Neural-network predictions for known or invented materials (not first-principles results)

formula, space group, theory, electron work function [eV]
VHfGe3(0001) slab, P63/mmc, ML-r²SCAN, 4.20
Rh7Ir3(20-1) slab, C2/m, ML-r²SCAN, 4.96